Calculated results with some random noise added

[approximate HSE06] crystalline InGaZnO4, with Ga and Zn ordered in rows, Mg-on-Zn substitution in the first coordination shell of the Hf_In substitutional defect: binding energy of the neutral pair = -0.01 eV
[approximate HSE06] beta-Si3N4, N vacancy beside Hf in place of one Si atom: ε(+3/+1) above the valence band maximum = -0.02 eV
[approximate r2SCAN] Y2O3 (Ia-3), Al migration by the vacancy mechanism, bixbyite, on Y's site, paired with a vacancy of Y, charge -3: hopping barrier for long-range diffusion (in all three dimensions) = 2.21 eV
[approximate HSE06] wurtzite AlN, 1NN complex of a single Al vacancy with B occupying one Al site (remark: B_Al–v_Al can rearrange into a lower defect): +1/0 level below the conduction band minimum = 3.98 eV
[approximate HSE06] alpha-Al2O3 (R-3c), Si on the Al sublattice and Cl substituting for O on neighbouring sites: 0/-1 thermodynamic level (from VBM) = 7.45 eV
[approximate HSE06] 4H-SiC, B on Si's site next to a vacancy of Si (remark: B_Si–v_Si(0) can rearrange into a lower defect; B_Si–v_Si can rearrange into a lower defect; v_Si can rearrange into a lower defect): neutral-state association energy = 0.98 eV
[approximate HSE06] GeO2 (P42/mnm), Zr substituting Ge and migrating via a Ge vacancy [-4], rutile: migration barrier (along [1 1 0]) = 3.06 eV
[approximate r2SCAN] HfO2 (Pca21), migration of interstitial nitrogen, polar orthorhombic, charge -3 (remark: r2SCAN's barrier changed by -0.35 eV from the smaller supercell to the larger, so it may not be converged in the cell's size): migration barrier (along [0 0 1]) = 1.37 eV
[approximate HSE06] cuprite Cu2O, diffusing N interstitials with charge +1, unpaired electrons: 2: diffusion barrier (in all three dimensions) = 1.46 eV
[approximate HSE06] Sc2O3, interstitial P atoms [+5], bixbyite (remark: r2SCAN's barrier changed by -0.66 eV from the smaller supercell to the larger, so it may not be converged in the cell's size): diffusion barrier (in all three dimensions) = 2.36 eV
[approximate HSE06] TiO2 (P42/mnm), interstitial Ru atoms carrying total charge +2, rutile (remark: The test that the top is a first-order saddle didn't settle): migration barrier (along [0 0 1]) = 3.37 eV
[approximate r2SCAN] YOF (R-3m), 0 state of Sn interstitial, rhombohedral (remark: The r2SCAN search in the smaller supercell gave a path whose top lies 0.5 eV above this path's highest saddle in that same cell; In r2SCAN another form that isn't compact lies up to 0.6 eV below the one that the barrier counts from; In r2SCAN the search met a form with two or more host atoms on other elements' sites, 2.4 eV under the path's top; The lowest form's or the saddle's largest moves, in the smaller cell and then in HSE06, add up to over 0.8 Å, so HSE06's value is less sure): long-range migration barrier (within the (0 0 1) plane) = 1.25 eV
[approximate HSE06] wurtzite ZnO, Zn vacancy: E(+1/0) − E_VBM = 0.72 eV
[approximate HSE06] monoclinic ZrO2, one Cl atom in place of a host O atom with the Ca-on-Zr substitution as its nearest neighbour (remark: the host may rearrange around Ca_Zr(0)): binding energy in the neutral charge state = 3.42 eV
[approximate HSE06] wurtzite GaN, Mn on Ga's site next to interstitial Ga (remark: Mn_Ga–Ga_i(+2) has rearranged away from the named sites; Mn_Ga–Ga_i(+1) has rearranged away from the named sites): transition level above valence band (+2/+1) = 2.34 eV
[approximate HSE06] zinc-blende GaAs, Ga in place of one As atom next to N replacing an As atom: (0/-1) level measured from the valence band maximum = 0.67 eV
[approximate HSE06] wurtzite BeO, substitutional Li on the Be sublattice paired with a H atom at an interstitial site: pair binding energy for a Fermi level at mid-gap = 1.31 eV
[approximate HSE06] HfZrO4 (Pc), substitutional Sr on the Hf sublattice beside N substituting for O, an ordered alloy (remark: the host may rearrange around N_O–Sr_Hf(+3)): binding energy associated with N_O(+3) + Sr_Hf(0) → N_O–Sr_Hf(+3) = 1.83 eV
[approximate r2SCAN] rock-salt TiC, vacancy-assisted B on C sites (with V_C): kinetic barrier to long-range diffusion (in all three dimensions) = 2.36 eV
[approximate HSE06] alpha-SnO, nearest-neighbour configuration of a single In atom replacing Sn and the In_Sn substitutional defect: position of the -1/-2 level above the VBM = 0.17 eV
[approximate HSE06] β-Ga2O3, 1NN complex of an extra Li atom between lattice sites with the Li_Ga substitutional defect: charge-conserving binding energy for Li_Ga(-2) + Li_i(+1) → Li_Ga–Li_i(-1) = 1.62 eV
[approximate HSE06] bixbyite In2O3 (Ia-3), empty In lattice site paired with substitutional Ga on the In site at nearest-neighbour distance (remark: Ga_In–v_In(+2) can rearrange into a lower defect; the host may rearrange around Ga_In–v_In(+2); the host may rearrange around Ga_In–v_In(+1)): transition level for +2/+1 relative to the VBM = 0.71 eV
[approximate HSE06] molybdenite (MoS2) (P63/mmc), Ti on Mo's site next to a vacancy of Mo: 0/-1 thermodynamic level (from VBM) = -0.05 eV
[approximate HSE06] zinc-blende AlAs (F-43m), V_As defect in the first coordination shell of Be substituting for Al: binding energy (positive if they attract) (Fermi level at the valence band's top) = 1.71 eV